Machine-learning estimates, not calculations

formula & case & theory & migration barrier [eV] \\
\hline
rhombohedral YOF & vacancy-assisted diffusion of substitutional sodium on yttrium sites, q = -5 & ML-predicted HSE06 & 2.51 \\